Learned estimates of DFT results for real and hypothetical materials:

[ML-r²SCAN] tetragonal copper magnesium tin selenide Cu2MgSnSe4 [P-42m, #111], at 300 K: median mean free path of heat-carrying phonons = 143 nm
[ML-r²SCAN] LaCo2Zn [R-3m] (remark: probably metallic, and in good metals electrons carry most of the heat): minimum lattice thermal conductivity κ_min = 0.640 W/(m·K)
[ML-r²SCAN] orthorhombic manganese germanide Mn3Ge [Pmmn, #59]: ferromagnetic stabilization energy relative to the lowest competing magnetic order = -103 meV per magnetic atom
[ML-HSE] cubic SnS2O8 [P213, #198]: estimated direct band gap with SOC = 4.90 eV
[ML-r²SCAN shifted to the HSE06 gap] Sr4Hf5B2O16 [P1]: estimated absorption onset relative to the band gap = 0.210 eV
[ML-r²SCAN] trigonal Sc4Au2CN [P-3m1, #164]: α_s (opaque sample) = 49.9 %
[ML-r²SCAN] KPd2S3 [R-3m]: bandgap (r2SCAN, SOC not included) = 1.05 eV
[ML-r²SCAN+rVV10] BaRaSnSe3 [Immm], at 300 K: wavenumber below which vibrational modes carry 50% of the heat current = 38.6 cm^-1